Predictions of a model fitted to DFT for real and hypothetical materials.

Within ML-r²SCAN+rVV10 shifted to the HSE06 gap, C₁₇H₁₃BrO₂Se in P2₁ is found to have a birefringence at 589 nm of 0.31.
Within ML-r2SCAN, Ba₆Sn₂Bi in P2₁/c is found to have a modulus of hydrostatic compression of 18 GPa.